Formula, Method, Remark, Young's modulus (Y) [GPa]
Zr65Ni14Au13Si8 glass (at.%), ML-r2SCAN meta-GGA, a learned potential made the glass; the modulus is about 15% above a fully relaxed glass's, 85
(SiO2)0.677(ZrO2)0.281(P2O5)0.042 glass, ML-r2SCAN+rVV10, a learned potential made the glass, 68
"ZnO–Ga2O3–In2O3 glass (71 mol% ZnO, 16.1 mol% Ga2O3, 12.9 mol% In2O3)", ML-r2SCAN+rVV10, a learned potential made the glass, 98
amorphous Ta43Al38Ge19 oxide, ML-r2SCAN+rVV10, a learned potential made the glass, 97
"Ni52H48 glass (at.%, density 1.698 g/cm³)", ML-r2SCAN+rVV10, a learned potential made the glass, 85
Ni33Te18S49 glass (at.%), ML-r2SCAN+rVV10, a learned potential made the glass, 33.8
Ge13Se87 glass (at.%), ML-r2SCAN+rVV10, a learned potential made the glass, 12.1
Sb29Te39Se32 glass (at.%), ML-r2SCAN+rVV10, a learned potential made the glass, 20.2
(B2O3)0.509(Al2O3)0.343(SnO2)0.148 glass, ML-r2SCAN+rVV10, a learned potential made the glass, 76
Ge14Sb9Te23S54 glass (at.%), ML-r2SCAN+rVV10, a learned potential made the glass, 16.9
La3Te28Se69 glass (at.%), ML-r2SCAN+rVV10, a learned potential made the glass, 15.5
(SnO2)0.491(In2O3)0.198(ZnO)0.251(ZrO2)0.06 glass, ML-r2SCAN+rVV10, a learned potential made the glass, 116